Surrogate-model predictions for real and hypothetical materials (not first-principles results).

[ML-r2SCAN+rVV10] bilayer CrPSe3 (remark: this method failed a lab check): W_sep = 0.29 J m-2
[ML-r2SCAN+U] CoZnSeO6 (space group C2, monoclinic): conduction-band effective mass = 7 mₑ
[ML-r2SCAN with HSE06 band edges] Ca5Si3/BAs(001) Schottky junction (remark: this method failed a lab check): electron injection barrier = 1.3 eV
[ML-HSE06 + spin-orbit coupling] In0.0625Ga0.9375As0.125P0.875/Zn0.6875Cd0.3125S0.125Se0.875 on AlAs0.45P0.55(110) (remark: this method failed a lab check): conduction-band offset (Zn0.6875Cd0.3125S0.125Se0.875 minus In0.0625Ga0.9375As0.125P0.875) = -0.4 eV
[ML-HSE06] amorphous As30Ge13Se36Te21 (remark: a learned potential made the glass): predicted electronic band gap ignoring tail states = 1.8 eV
[ML-HSE06] amorphous silicon yttrium tantalum oxynitride (Si0.65Y0.28Ta0.07O1.197N0.465) (remark: a learned potential made the glass): predicted bandgap with tail states = 4.2 eV
[ML-r²SCAN] PtTi3C2 (space group P63/mmc, hexagonal), (10-12) surface: surface energy = 2.2 J m-2
[ML-r²SCAN] Ga2AuPd3 (space group P4/mmm, tetragonal): incompressibility = 161 GPa
[ML-r2SCAN+rVV10] LuYBa2Rb2S6 (space group P3m1, trigonal): hole mass = 1.1 mₑ
[ML-r²SCAN] TcMgO3 (space group Pnma, orthorhombic) (remark: without LO-TO splitting): maximum zone-center phonon frequency (no LO-TO splitting) = 754 1/cm
[ML-r2SCAN with hybrid band edges] amorphous La0.9Hf0.1O0.94N0.4 in contact with GaN (remark: a learned potential made the glass; this method failed a lab check): conduction-band offset (La0.9Hf0.1O0.94N0.4 minus GaN) = 0.7 eV
[ML-HSE06] Ba3MoO6 (space group Cmc21): ε_inf = 3.4